Surrogate-model predictions

AlAs(110) [F-43m] with an In(101) [I4/mmm] overlayer was studied in ML-r2SCAN+rVV10 (remark: this method failed a lab check: work of separation), where its work of separation equals 0.73 J/m².
AgAlO2(10-10) [P63/mmc] with a SrCN2(01-12) [R-3m] overlayer was studied in ML-r2SCAN+rVV10, where its work of separation equals 0.78 J/m².
CaCN2(01-12) [R-3m] with a PtSe2(0001) [P-3m1] overlayer was studied in ML-r2SCAN+rVV10 (remark: this method failed a lab check: work of separation), where its work of separation equals 0.33 J/m².
Within ML-r2SCAN+rVV10, CdO(100) [Fm-3m] with a NaTlO2(10-14) [R-3m] overlayer is found to have a work of separation of 1.49 J/m².